{"formula": "Ba4CaU3As2O15", "sg": "P21, no. 4", "xc": "ML-r2SCAN+U", "shear modulus G [GPa]": 41}
{"formula": "MgSnNi4O8", "sg": "C2/m, no. 12", "xc": "ML-r2SCAN+U", "shear modulus G [GPa]": 73}
{"formula": "Eu2Ho2MoSO11", "sg": "P63cm, no. 185", "xc": "ML-r2SCAN+U", "shear modulus G [GPa]": 53}
{"formula": "ZrW7", "sg": "P4/mmm, no. 123", "xc": "ML-r²SCAN", "shear modulus G [GPa]": 128}
{"formula": "Cu3RuS4", "sg": "I-42m, no. 121", "xc": "ML-r²SCAN", "shear modulus G [GPa]": 25}
{"formula": "HfMgAlRh", "sg": "P4/mmm, no. 123", "xc": "ML-r²SCAN", "shear modulus G [GPa]": 59}
{"formula": "La2SiO4Te", "sg": "Pbcm, no. 57", "xc": "ML-r²SCAN", "shear modulus G [GPa]": 49}
{"formula": "Nb4AgMoW4", "sg": "R3m", "xc": "ML-r²SCAN", "shear modulus G [GPa]": 80}